Q: What does ML-HSE06 + SOC give for the GaSb/In0.125Al0.875As0.375Sb0.625 heterojunction, pseudomorphic on In0.555Ga0.445As(001) (remark: this method failed a lab check)?
A: The valence-band offset (first layer minus the second layer) is 0.68 eV.

Task: estimate the ML-HSE06 + SOC result for the GeSn (Sn fraction 0.125)/GaAs heterojunction, pseudomorphic on Si(001) (remark: this method failed a lab check).
Answer: valence-band offset (first layer minus the second layer) 0.87 eV